Learned estimates of DFT results for known or invented materials (not simulated directly):

tetragonal LaSbO4 (lanthanum orthoantimonate) (I41/amd, tetragonal), La diffusing interstitially, ion charge: 3, path: the easiest by ML-HSE06 on a learned potential's paths -> diffusion energy barrier 0.8 eV
monoclinic OsC4O4Cl2 (tetracarbonyldichloroosmium(II)) (C2/c, monoclinic), O diffusion via vacancies, ion charge: -2, path: the easiest by ML-r2SCAN on a learned potential's paths -> diffusion energy barrier 1.0 eV
monoclinic Ca5F5HfIn3O9 (Pm, monoclinic), F diffusing interstitially, ion charge: -1, path: the easiest by ML-r2SCAN on a learned potential's paths -> diffusion energy barrier 0.6 eV
trigonal Hf2N7Ti5 (P3, trigonal), N diffusion via vacancies, path: the easiest by ML-r2SCAN on a learned potential's paths -> diffusion energy barrier 3.0 eV